# Predictions of a model fitted to DFT

ML-DFT (r2SCAN) gives glassy W₆₀B₂₆Ti₁₄ (remark: a learned potential made the glass; the modulus is about 15% above a fully relaxed glass's) a tensile modulus of 257 GPa.
ML-r2SCAN+rVV10 gives Nb₂O₅-WO₃ glass (44.9 mol% Nb₂O₅, balance WO₃) (remark: a learned potential made the glass) a tensile modulus of 45 GPa.